compound & symmetry & system & theory & remark & result \\
\hline
Zr (0001)/Ge (111) & - & - & ML-r²SCAN+rVV10 with HSE06 band edges & this method failed a lab check & electron barrier 0.5 eV \\
BaGe$_{2}$As$_{2}$ & P4$_{2}$mc, tetragonal & - & ML-r²SCAN+rVV10 & - & hole mass 0.28 m_e \\
Ca8PdAg2 & C2/m & - & ML-r²SCAN, from the Fermi surface & - & mean plasma frequency 3.0 eV \\
glassy Ge–Sb–Te–Se (20 at.% Ge, 6 at.% Sb, 38 at.% Te and 36 at.% Se) & - & - & ML-HSE06 & a learned potential made the glass & predicted gap without tail states 1.6 eV \\
LuGa$_{6}$Ag & P-1, triclinic & - & ML-r²SCAN & - & predicted band gap 0.0 eV \\
TiAl/N-terminated diamond (110) & - & - & ML-r²SCAN & - & interface energy 3.9 J/m² \\
Ga (111)/Ba$_{2}$PdF$_{6}$ (100) & - & - & ML-r²SCAN+rVV10 with HSE06 band edges & this method failed a lab check & electron barrier 1.0 eV \\
glassy Si-Ti-Zr-O-N (cation ratio Si:Ti:Zr = 58:26:16, N/(N+O) = 0.34) & - & - & ML-r²SCAN & a learned potential made the glass & formation energy -2.3 eV/atom \\
CuAt$_{2}$O$_{6}$ & P2$_{1}$, monoclinic & - & ML-r²SCAN & - & shear modulus 29 GPa \\
RbMn3(BO3)4 & R3 & - & ML-r²SCAN+U & - & hole mass 5 m_e \\
NiCu15Te16 & R3m & - & ML-HSE06 & - & predicted band gap 0.0 eV \\
glassy LaSiAlO$_{x}$ (La:Si:Al = 50:39:11) & - & - & ML-r²SCAN & a learned potential made the glass & predicted gap with tail states 4.5 eV \\
Be$_{2}$Fe/AlGaN$_{2}$ (0001) & - & - & ML-r²SCAN & - & interface energy 0.9 J/m² \\
monolayer Sb$_{2}$Te$_{3}$ supported on Os (0001) & - & - & ML-r²SCAN+rVV10 & - & unrelaxed work of separation 2.0 J/m² \\
P63/mmc MoSe2(0001) on I-42d CdSnP2(110) & - & - & ML-r²SCAN+rVV10 & this method failed a lab check & work of separation 0.3 J/m² \\
Al$_{8}$CuBi$_{23}$O$_{48}$ & P1, triclinic & oxygen vacancy (VO) & ML-r²SCAN with HSE06 band edges & further charges may be stable & transition level above valence band (+1/0) 1.6 eV \\